compound; space group; method; result
AlSr2RaO4F; I4/mcm, tetragonal; ML-HSE06 hybrid DFT; electronic contribution to the dielectric constant 3.24
Sn6Be2AsN11; P42mc, tetragonal; ML-r2SCAN meta-GGA; ion-clamped dielectric constant (r²SCAN) 6.59
InRu(C2O4)2·2H2O; C2/m, monoclinic; ML-r2SCAN+U and HSE06; electronic contribution to the dielectric constant 2.81
Ag2KPS4; I-42m, tetragonal; ML-r2SCAN and r2SCAN+rVV10; electronic contribution to the dielectric constant 5.37
MgErRbBr6; P312, trigonal; ML-r2SCAN meta-GGA; ion-clamped dielectric constant (r²SCAN) 2.82
Ag4TeO8S; Cc, monoclinic; ML-r2SCAN meta-GGA; ion-clamped dielectric constant (r²SCAN) 4.24
Pb12IrLi2O20; Cmc21, orthorhombic; ML-r2SCAN meta-GGA; ion-clamped dielectric constant (r²SCAN) 6.37
WMoCu4S14; Aem2, orthorhombic; ML-HSE06, on the structure from r2SCAN+rVV10; high-frequency dielectric constant (HSE06) 5.68
AgSbF6; R-3, rhombohedral; ML-r2SCAN meta-GGA; ion-clamped dielectric constant (r²SCAN) 2.30
Lu2ClBr5; Fdd2, orthorhombic; ML-r2SCAN meta-GGA; ion-clamped dielectric constant (r²SCAN) 3.10
Ta5PaSr3O18; P321, trigonal; ML-r2SCAN meta-GGA; electronic contribution to the dielectric constant 4.03
smirnite (Bi2O5Te); -; ML-HSE06 hybrid DFT; electronic contribution to the dielectric constant 4.86
Sr3Cs4F10; I4/mmm, tetragonal; ML-r2SCAN meta-GGA; ion-clamped dielectric constant (r²SCAN) 2.16
HfMgAg2Te4; I-42m, tetragonal; ML-r2SCAN and r2SCAN+rVV10; electronic contribution to the dielectric constant 7.14
BaGeIn2Se6; P1, triclinic; ML-HSE06 hybrid DFT; electronic contribution to the dielectric constant 6.26
ZrHf3Se4S4; C2/c, monoclinic; ML-HSE06, on the structure from r2SCAN+rVV10; high-frequency dielectric constant (HSE06) 8.1